At the ML-r2SCAN meta-GGA level, monoclinic Al2 La6 Zr1 in C2/m shows a crystallographic density D_x of 5.91 g/cm3.

According to ML-HSE06 hybrid DFT, tetragonal F1 Ga1 Mo1 O4 in P4/nmm has an estimated band gap including spin-orbit coupling of 4.57 eV.

At the ML-r2SCAN meta-GGA level, LaCaPt2As2 in P-3m1 shows a Fermi-surface rms average of v_F of 7.50 ×10⁵ m/s.

According to ML-r2SCAN+rVV10, a-La0.51Al0.49O1.5 (remark: a learned potential made the glass) has a bond length (mean) of 2.233 angstrom.